Estimates for ideal, clean interfaces

cubic gallium nitride (100) on rhombohedral Ca2PI(10-14)
functional: estimated r2SCAN+rVV10
work of separation W_sep: 2.1 J/m^2

tetragonal titanium aluminide (001) on tetragonal PdHg(101)
functional: estimated r2SCAN+rVV10
work of separation W_sep: 3.5 J/m^2

orthorhombic beryllium silicon nitride (100) on wolframite-type zinc tungstate (110)
functional: estimated r2SCAN+rVV10
work of separation W_sep: 2 J/m^2

orthorhombic yttrium monosilicide (001) on orthorhombic Sr2Sn(101)
functional: estimated r2SCAN+rVV10
remark: this method failed a lab check: work of separation
work of separation W_sep: 1.4 J/m^2

trigonal tantalum hemicarbide (0001) on rhombohedral gallium oxide (01-12)
functional: estimated r2SCAN+rVV10
remark: this method failed a lab check: work of separation
work of separation W_sep: 3.4 J/m^2

orthorhombic platinum digermanide (110) on monoclinic Nb2Se(001)
functional: estimated r2SCAN+rVV10
work of separation W_sep: 1.1 J/m^2

orthorhombic ruthenium diboride (100) on orthorhombic chromium sulfide bromide (001)
functional: estimated r2SCAN+rVV10
remark: this method failed a lab check: work of separation
work of separation W_sep: 0.4 J/m^2

β-Co(100) on tetragonal NbPd3(001)
functional: estimated r2SCAN+rVV10
work of separation W_sep: 4.9 J/m^2

cubic MgAu(111) on orthorhombic Cu3Sn(100)
functional: estimated r2SCAN+rVV10
work of separation W_sep: 1.9 J/m^2

Fm-3m Na2O(111) on P-3m1 Pd3P2S8(0001)
functional: estimated r2SCAN+rVV10
work of separation W_sep: 0.3 J/m^2

tetragonal Hf3Si2(111) on cubic magnesium sulfide (100)
functional: estimated r2SCAN+rVV10
remark: this method failed a lab check: work of separation
work of separation W_sep: 1.1 J/m^2

rhombohedral Pd20Te7(11-20) on cubic lithium telluride (110)
functional: estimated r2SCAN+rVV10
remark: this method failed a lab check: work of separation
work of separation W_sep: 0.8 J/m^2

Cmcm Pd3Te2(110) on Cmcm Hf3AlN(021)
functional: estimated r2SCAN+rVV10
work of separation W_sep: 3.6 J/m^2

cubic iron(111) on cubic Laves phase NdMg2(111)
functional: estimated r2SCAN+rVV10
work of separation W_sep: 3 J/m^2

cubic YZn(100) on cubic tin telluride (110)
functional: estimated r2SCAN+rVV10
remark: this method failed a lab check: work of separation
work of separation W_sep: 2.1 J/m^2

tetragonal titanium trialuminide (001) on cubic rubidium selenide (110)
functional: estimated r2SCAN+rVV10
remark: this method failed a lab check: work of separation
work of separation W_sep: 0.8 J/m^2

yttrium(0001)/N-terminated ε-TaN-type tantalum nitride (11−21) stack
functional: estimated r2SCAN+rVV10
remark: this method has passed no lab check, and failed one on pairs that react
work of separation W_sep: 3.8 J/m^2

P42/mnm MoO2(101) on Fm-3m Ir(111)
functional: estimated r2SCAN+rVV10
work of separation W_sep: 2.8 J/m^2

α-Co2Si(100) on tetragonal Ba2OTe(001)
functional: estimated r2SCAN+rVV10
remark: this method failed a lab check: work of separation
work of separation W_sep: 1.5 J/m^2

cubic AuZn(100) on orthorhombic perovskite barium titanate (100)
functional: estimated r2SCAN+rVV10
remark: this method failed a lab check: work of separation
work of separation W_sep: 1.3 J/m^2

cubic perovskite potassium tantalate (110) on cubic SiC2N4(110)
functional: estimated r2SCAN+rVV10
work of separation W_sep: 0.7 J/m^2

orthorhombic lead chloride (100) on cubic lead selenide (100)
functional: estimated r2SCAN+rVV10
work of separation W_sep: 0.2 J/m^2

orthorhombic platinum digermanide (110) on stannite-type Cu2CdSnTe4(001)
functional: estimated r2SCAN+rVV10
remark: this method failed a lab check: work of separation
work of separation W_sep: 0.8 J/m^2

orthorhombic Ti9Se2(100) on M-NdNbO4(22-1)
functional: estimated r2SCAN+rVV10
remark: this method failed a lab check: work of separation
work of separation W_sep: 2.5 J/m^2